{"formula": "Au₄Ni₉Cu₂Mg₉", "sg": "Pmmm, #47", "xc": "ML-r2SCAN", "bulk modulus B [GPa]": 113}
{"formula": "Sr₈O₇", "sg": "I4̄m2, #119", "xc": "ML-r2SCAN", "bulk modulus B [GPa]": 75}
{"formula": "Sr₂GeSiAs₄", "sg": "C2/c, #15", "xc": "ML-r2SCAN", "bulk modulus B [GPa]": 47}
{"formula": "Ba₂OSe", "sg": "Pmn2₁, #31", "xc": "ML-r²SCAN+rVV10", "bulk modulus B [GPa]": 44}
{"formula": "MgY2Se4", "sg": "P2/m", "xc": "ML-r2SCAN", "bulk modulus B [GPa]": 49}
{"formula": "Ti₃B₂S₂", "sg": "P3̄m1, #164", "xc": "ML-r2SCAN", "bulk modulus B [GPa]": 167}
{"formula": "Li6SbS5I", "sg": "Cc", "xc": "ML-r2SCAN", "bulk modulus B [GPa]": 28}
{"formula": "Ti₅Si₃O", "sg": "P6₃/mcm, #193", "xc": "ML-r2SCAN", "bulk modulus B [GPa]": 172}
{"formula": "Sr2LaAsO6", "sg": "Fm-3m", "xc": "ML-r2SCAN", "bulk modulus B [GPa]": 145}
{"formula": "NbMnIrAl", "sg": "F-43m", "xc": "ML-r2SCAN", "bulk modulus B [GPa]": 246}
{"formula": "Ga₂Ag₄MnMg", "sg": "F4̄3m, #216", "xc": "ML-r2SCAN", "bulk modulus B [GPa]": 92}
{"formula": "Ru₁₂Ir₈AlTi", "sg": "I4̄, #82", "xc": "ML-r2SCAN", "bulk modulus B [GPa]": 327}
{"formula": "Ho₅GaBa₆", "sg": "Cmmm, #65", "xc": "ML-r2SCAN", "bulk modulus B [GPa]": 18}
{"formula": "PtTi₂ScN", "sg": "Cmcm, #63", "xc": "ML-r2SCAN", "bulk modulus B [GPa]": 175}
{"formula": "BeCd₃Mg₈S₁₂", "sg": "P1̄, #2", "xc": "ML-r²SCAN+rVV10", "bulk modulus B [GPa]": 59}
{"formula": "Li3GaO3", "sg": "P21/c", "xc": "ML-r2SCAN", "bulk modulus B [GPa]": 77}
{"formula": "AuPdGaTi", "sg": "R3m, #160", "xc": "ML-r2SCAN", "bulk modulus B [GPa]": 152}
{"formula": "MnRa₂O₃Cl", "sg": "P4̄, #81", "xc": "ML-r²SCAN+U", "bulk modulus B [GPa]": 63}
{"formula": "CoTiSi", "sg": "P6₃/mmc, #194", "xc": "ML-r2SCAN", "bulk modulus B [GPa]": 177}
{"formula": "Mg5CuSn4", "sg": "P4/mmm", "xc": "ML-r2SCAN", "bulk modulus B [GPa]": 51}
{"formula": "Au2In2SeTe3", "sg": "C2", "xc": "ML-r²SCAN+rVV10", "bulk modulus B [GPa]": 29}
{"formula": "Mn2CrWO6", "sg": "P21/c", "xc": "ML-r²SCAN+U", "bulk modulus B [GPa]": 200}
{"formula": "Zr₃InN₂", "sg": "P6₃/mmc, #194", "xc": "ML-r2SCAN", "bulk modulus B [GPa]": 166}
{"formula": "GaMgLaCaS₅", "sg": "P1̄, #2", "xc": "ML-r²SCAN+rVV10", "bulk modulus B [GPa]": 56}
{"formula": "ZnRh₂Mn", "sg": "Fm3̄m, #225", "xc": "ML-r2SCAN", "bulk modulus B [GPa]": 192}
{"formula": "Zn₂Ni₂Sr₃As₄", "sg": "P3̄m1, #164", "xc": "ML-r2SCAN", "bulk modulus B [GPa]": 68}
{"formula": "Hf6TiN8", "sg": "Fm-3m", "xc": "ML-r2SCAN", "bulk modulus B [GPa]": 261}
{"formula": "Cu₁₂Zr", "sg": "Im3̄, #204", "xc": "ML-r2SCAN", "bulk modulus B [GPa]": 155}
{"formula": "IrMnMoTi", "sg": "Pmmm, #47", "xc": "ML-r2SCAN", "bulk modulus B [GPa]": 205}
{"formula": "Co₃In₂Sc₃SiTe₃", "sg": "P6̄, #174", "xc": "ML-r2SCAN", "bulk modulus B [GPa]": 75}
{"formula": "Ca12Sb4As3P", "sg": "P-1", "xc": "ML-r²SCAN+rVV10", "bulk modulus B [GPa]": 41}
{"formula": "RhEuTeO₆", "sg": "P3̄1c, #163", "xc": "ML-r2SCAN", "bulk modulus B [GPa]": 130}